Predictions of a model fitted to DFT

Ba2SnS4 (P21/m)
functional: ML-r2SCAN meta-GGA
cohesive energy: 4.40 eV/atom

triclinic Sn₁₆H₂₀FeN₁₄Te₂ (P-1)
functional: ML-r²SCAN+rVV10
ΔE to next CB: 0.54 eV